Task: estimate the ML-HSE06 result for trigonal Ni₃₅VS₃₆ in P3m1.
Answer: predicted Eg 0.04 eV

Task: estimate the ML-HSE06 result for rhombohedral LiBa₄Np₃O₁₂ in R-3.
Answer: predicted Eg 3.06 eV

Task: estimate the ML-HSE06 result for CaTiTeO6 in P-31c.
Answer: predicted Eg 4.41 eV

Task: estimate the ML-HSE06 result for monoclinic CaYNiF₇ in P2₁.
Answer: predicted Eg 6.65 eV

Task: estimate the ML-DD-RSH-CAM with spin-orbit coupling result for orthorhombic potassium tetrafluorogallate in Pnma.
Answer: predicted Eg 11.26 eV

Q: What does ML-G0W0 with spin-orbit coupling give for cubic NaYSi in F-43m?
A: The predicted Eg is 1.15 eV.

Task: estimate the ML-HSE06 result for rhombohedral AmHBr in R-3m.
Answer: predicted Eg 0.90 eV

Q: What does ML-HSE06 give for trigonal Cu₂ReCl₆ in P321?
A: The predicted Eg is 2.26 eV.

Q: What does ML-HSE06 give for HfHg7As16 in P1?
A: The predicted Eg is 0.09 eV.

Q: What does ML-HSE06 give for monoclinic NdAgAs₄O₁₂ in P2₁/c (remark: 4f levels left out)?
A: The predicted Eg is 3.60 eV.

Q: What does ML-HSE06 give for Tb3VON4 in I4/mcm (remark: 4f levels left out)?
A: The predicted Eg is 2.00 eV.

Task: estimate the ML-HSE06 result for monoclinic ScP₂O₂N₃ in P2₁/c.
Answer: predicted Eg 4.40 eV

Task: estimate the ML-HSE06 result for monoclinic Mg₂CdWO₆ in P2₁.
Answer: predicted Eg 4.41 eV

Task: estimate the ML-HSE06 result for Mg4TeSe3 in Pmn21.
Answer: predicted Eg 3.47 eV

Q: What does ML-HSE06 give for orthorhombic NaPu(CO₃)₂ in Pmc2₁?
A: The predicted Eg is 3.65 eV.

Q: What does ML-HSE06 give for cubic In₃PS₄ in I-43m?
A: The predicted Eg is 1.53 eV.